Compound  Functional  Remark  Young's modulus [GPa]
glassy H8Nb92 (2.249 g/cc)  ML-r2SCAN+rVV10  a learned potential made the glass  115
melt-quenched amorphous Co39Fe44P17  ML-r2SCAN  a learned potential made the glass; the modulus is about 15% above a fully relaxed glass's  156